Learned estimates of DFT results for known or invented materials (not simulated directly):

With ML-DFT-r2SCAN, we obtain for Fe4AlSi3 in Im-3m a spin polarisation of current of -16 %.
Calculations on CdAl2O4 in P63 with ML-DFT-r2SCAN yield an electron density of states mass of 0.40 m_e.
Calculations on CaMoF7 (calcium molybdenum fluoride) in P2_1, no. 4 with ML-r2SCAN+U yield a vibrational free energy (600 K) of -83 meV/atom.
With ML-r2SCAN+rVV10, we obtain for CaTi2Ni4Te2P5 in P4/mmm a zero point energy of 41.5 meV/atom.
With ML-r2SCAN+rVV10, we obtain for the cubic Cu3VS4(110)/tetragonal AgAlS2(103) interface an interface dipole of -1.02 eV.
With ML-r2SCAN+rVV10, we obtain for amorphous gallium-germanium-arsenic-sulfur (4 at.% Ga, 5 at.% Ge, 12 at.% As and 79 at.% S) (remark: a learned potential made the glass) a mean bond length of 2.186 Å.
Calculations on B7Ni3 in P6_3mc, no. 186 with ML-DFT-r2SCAN yield a Poisson ratio of 0.296.
Calculations on Sc2BaS4 (scandium barium sulfide) in I-42d, no. 122 with ML-DFT-r2SCAN yield an electron mass (in the ab plane) of 1.52 m_e.
Calculations on the Ga2CaTeO6(101) surface in C2/c, no. 15 with ML-DFT-r2SCAN yield a tensile surface stress averaged over directions of -0.08 N/m.
With ML-DFT-r2SCAN, we obtain for the Mg-Pt-Pd compound Mg6Pt5Pd in Immm, no. 71 a sunlight absorbed by an opaque piece of 29.7 %.
With ML-DFT-r2SCAN, we obtain for Ca3Rh2Pt7 in R-3m a reflectance (550 nm) of 64.1 %.
With ML-r2SCAN+rVV10, we obtain for ZrTiTe6 (zirconium titanium telluride) in Pm, no. 6 a cohesive energy of 3.93 eV/atom.
Calculations on the cubic Ag3PO4(110)/tetragonal ZnSnP2(110) heterojunction with ML-r2SCAN+rVV10 with HSE06 band edges yield a conduction offset (film less substrate) of -0.85 eV.
Calculations on Bi2Ba3Te2S4 in R-3m, no. 166 with ML-r2SCAN+rVV10 and r2SCAN yield a strongest infrared line of 143 cm-1.
Calculations on Ca31CoO32 (calcium cobalt oxide) in Pm-3m, no. 221 with ML-r2SCAN+U and HSE06 yield a strongest infrared line of 267 cm-1.
With ML-DFT-r2SCAN, we obtain for the Y-Pd-Sn compound YPd2Sn in Pnma, no. 62 a vibrational free energy (1000 K) of -478 meV/atom.